Estimated by a model fitted to DFT

ML-estimated r2SCAN+rVV10 gives a film of Rh2O3(100) [Pbcn] on ZnS(110) [F-43m] an ideal work of separation of 1.01 J m-2.
ML-estimated r2SCAN+rVV10 gives Pm-3m VRh3(110) on P-4m2 CdZnTe2(112) [zincblende (110)] (remark: this method failed a lab check: work of separation) an ideal work of separation of 2.24 J m-2.
ML-estimated r2SCAN+rVV10 predicts that Pnma TlAgTe(101) on Pmn21 Cu2ZnSiS4(110) has an ideal work of separation of 0.39 J m-2.
ML-estimated r2SCAN+rVV10 predicts that a film of CaO2(001) [I4/mmm] on SrMg2N2(0001) [P-3m1] has an ideal work of separation of 1.9 J m-2.
ML-estimated r2SCAN+rVV10 gives P63/mmc BN(0001) on R-3m Sb2Te2Se(0001) an ideal work of separation of 0.29 J m-2.
ML-estimated r2SCAN+rVV10 gives Immm V3B4(001) on Pm-3m PrB6(111) an ideal work of separation of 3.25 J m-2.
ML-estimated r2SCAN+rVV10 gives a film of NbIr3(111) [Pm-3m] on NaCl(100) [Fm-3m] (remark: this method failed a lab check: work of separation) an ideal work of separation of 0.47 J m-2.
ML-estimated r2SCAN+rVV10 predicts that a film of TaSb2(20-1) [C2/m] on Pd4S(110) [P-421c] has an ideal work of separation of 2.85 J m-2.
ML-estimated r2SCAN+rVV10 gives a film of WSi2(110) [I4/mmm] on Ta(110) [Im-3m] an ideal work of separation of 5.27 J m-2.
ML-estimated r2SCAN+rVV10 predicts that a film of Co(0001) [P63/mmc] on TmNiSb(100) [F-43m] (remark: this method failed a lab check: work of separation) has an ideal work of separation of 2.6 J m-2.
ML-estimated r2SCAN+rVV10 gives a film of TiAl3(001) [I4/mmm] on Ta2C(0001) [P-3m1] an ideal work of separation of 4.8 J m-2.
ML-estimated r2SCAN+rVV10 predicts that a film of NaCl(100) [Fm-3m] on LaOBr(001) [P4/nmm] has an ideal work of separation of 0.14 J m-2.
ML-estimated r2SCAN+rVV10 predicts that a film of TiSb2(101) [I4/mcm] on Cu(100) [Fm-3m] has an ideal work of separation of 2.23 J m-2.
ML-estimated r2SCAN+rVV10 gives a film of Al(111) [Fm-3m] on ZnAs2(100) [P21/c] (remark: this method failed a lab check: work of separation) an ideal work of separation of 0.86 J m-2.
ML-estimated r2SCAN+rVV10 predicts that P63/mmc Zn(0001) on Pm-3m SrTiO3(100) (remark: this method failed a lab check: work of separation) has an ideal work of separation of 0.8 J m-2.
ML-estimated r2SCAN+rVV10 predicts that a film of Mo2GaC(10-12) [P63/mmc] on Bi2O3(010) [P21/c] (remark: this method failed a lab check: work of separation) has an ideal work of separation of 1.45 J m-2.